Estimates for ideal, clean interfaces

the SrSn (010)/CaPtF6 (11-20) interface was studied in ML-predicted r2SCAN+rVV10 (remark: this method failed a lab check: work of separation), where its work of separation equals 3.11 J/m².

Within ML-predicted r2SCAN+rVV10, Fm-3m Li2S(111) on Fm-3m PbF2(111) is found to have a work of separation of 0.97 J/m².

Within ML-predicted r2SCAN+rVV10, the Cu (111)/BaSe3 (100) interface (remark: this method failed a lab check: work of separation) is found to have a work of separation of 1.69 J/m².

Within ML-predicted r2SCAN+rVV10, the Ca (100)/CuAl2 (101) interface is found to have a work of separation of 1.88 J/m².